Estimated by a model fitted to DFT

film of TiTe2 (0001) on SrAg5 (10-10) by surrogate r2SCAN+rVV10 → interface separation energy 1.24 J/m^2
film of NdZn (100) on Zr3GeO8 (001) by surrogate r2SCAN+rVV10 (remark: this method failed a lab check: work of separation) → interface separation energy 2.87 J/m^2
F-43m TmNiSb(100) on P4/nmm PrOI(001) by surrogate r2SCAN+rVV10 → interface separation energy 0.52 J/m^2
film of TiAl3 (112) on SnNb2O6 (100) by surrogate r2SCAN+rVV10 (remark: this method failed a lab check: work of separation) → interface separation energy 0.96 J/m^2
I4/mmm VNi3(112) on Pm-3m SmRh(110) by surrogate r2SCAN+rVV10 → interface separation energy 3.56 J/m^2
Pm-3m YAg(111) on R-3c Ni3C(01-12) by surrogate r2SCAN+rVV10 → interface separation energy 3.97 J/m^2
film of Sr3SnO (100) on FeSe2 (010) by surrogate r2SCAN+rVV10 (remark: this method failed a lab check: work of separation) → interface separation energy 1.8 J/m^2
film of Co2AlSi2 (11-20) on BiPO4 (10-10) by surrogate r2SCAN+rVV10 (remark: this method failed a lab check: work of separation) → interface separation energy 1.13 J/m^2
film of Mg (10-11) on AgScSe2 (10-10) by surrogate r2SCAN+rVV10 (remark: this method failed a lab check: work of separation) → interface separation energy 1.29 J/m^2
film of MnSb (10-11) on Ag2O3 (010) by surrogate r2SCAN+rVV10 (remark: this method failed a lab check: work of separation) → interface separation energy 4.28 J/m^2
P-6m2 TaN(10-11) on R-3 CaSnO3(01-12) by surrogate r2SCAN+rVV10 (remark: this method failed a lab check: work of separation) → interface separation energy 3.22 J/m^2
R-3m CuInO2(11-20) on Pnma SrIn2O4(001) by surrogate r2SCAN+rVV10 → interface separation energy 1.24 J/m^2